Formula & Method & Remark & Mass per unit volume [g/cm³] \\
\hline
Mg-Al-O-N glass (cation ratio Mg:Al = 56:44, N/(N+O) = 0.43) & ML-r²SCAN+rVV10 & a learned potential made the glass & 2.92 \\